ML estimates (not simulated directly)

A15 NiV$_{3}$(100) was studied in ML-r2SCAN+rVV10, where its work function equals 4.2 eV.